Estimated by a model fitted to DFT

K3AuO(110) [Pm-3m]/Sr3SiO(100) [Pnma]
functional: estimated r2SCAN+rVV10
W_sep: 1.4 J/m2

Pt2Ge3(001) [Pnma]/Co2MnSi(111) [Fm-3m]
functional: estimated r2SCAN+rVV10
W_sep: 3.5 J/m2

film of Na(110) on TaN-terminated Ta2N(−12−11)
functional: estimated r2SCAN+rVV10
remark: this method has passed no lab check, and failed one on pairs that react
W_sep: 1.2 J/m2

Cu15Si4(100) [I-43d]/Ni3Se2(10-11) [R32]
functional: estimated r2SCAN+rVV10
W_sep: 1.7 J/m2

ZrO2(101) [P42/nmc]/Cu2HgSiSe4(110) [Pmn21]
functional: estimated r2SCAN+rVV10
W_sep: 0.4 J/m2

MoSi2(110) [I4/mmm]/PtO2(010) [Pnnm]
functional: estimated r2SCAN+rVV10
remark: this method failed a lab check: work of separation
W_sep: 3.3 J/m2

Ni3P(110) [I-4]/PtAl(110) [P213]
functional: estimated r2SCAN+rVV10
W_sep: 2.6 J/m2

PdHg(110) [P4/mmm]/Pd5B2(100) [C2/c]
functional: estimated r2SCAN+rVV10
W_sep: 2.5 J/m2

P2/c MgWO4(110) on P41212 TeO2(100)
functional: estimated r2SCAN+rVV10
W_sep: 1 J/m2

NdCd(110) [Pm-3m]/TaN(10-11) [P-62m]
functional: estimated r2SCAN+rVV10
W_sep: 2.6 J/m2

Pm-3m LiTl(110) on Cc Ga2Se3(010)
functional: estimated r2SCAN+rVV10
remark: this method failed a lab check: work of separation
W_sep: 1.1 J/m2

Zn(0001) [P63/mmc]/KTaO3(110) [Pm-3m]
functional: estimated r2SCAN+rVV10
remark: this method failed a lab check: work of separation
W_sep: 0.7 J/m2

LaTe(100) [Fm-3m]/NbAs(101) [I41md]
functional: estimated r2SCAN+rVV10
W_sep: 2 J/m2

Fm-3m YB12(111) on P63/mmc Ti2GaC(0001)
functional: estimated r2SCAN+rVV10
W_sep: 8.4 J/m2

film of La(111) on Ni2B(101)
functional: estimated r2SCAN+rVV10
remark: this method has passed no lab check, and failed one on pairs that react
W_sep: 3.6 J/m2

Pnnm CuSe2(001) on I41md TaP(101)
functional: estimated r2SCAN+rVV10
W_sep: 2.9 J/m2